Estimates, from a fitted model

For each compound: ML-estimated high-frequency dielectric constant; ML-estimated band gap [eV]
Bi2MnRb2S5: 7.1, 1.15
As2BaO6: 3.14, 5.01
Fe0.68Cu0.32Cr2S4: 12.0, 0.75
Al0.1In0.9N: 6.4, 1.30
As2LiO5: 3.16, 4.57
BiP5Sn2Zn2: 15.5, 0.80
AlF15S2: 1.75, 8.87
Pb1.83Mg0.22Nb1.78O6.39: 5.7, 3.49
K4O5S: 2.24, 4.93
Fe3N4Nd: 11.6, 0.35
Cl6Se: 3.84, 2.54
F7Nb3: 5.0, 1.39
AlS: 5.9, 2.64
BeP2 (P2_1/c): 8.5, 1.54
F6Se: 1.92, 6.77
Ho0.26VBi0.74O4 (I41/amd): 5.1, 2.63
Al0.576La0.064In0.13Ga0.23N: 4.81, 3.82
Gd2MgS4 (I4/mmm): 5.5, 3.04
I6Rb2Si: 4.09, 2.08
Tb0.97La0.03MnO3: 5.4, 1.34
O12PbTl2V4: 4.53, 2.22
B2ILi3Mg2N4: 3.36, 4.18
Ga7O19SbSr6: 3.09, 4.39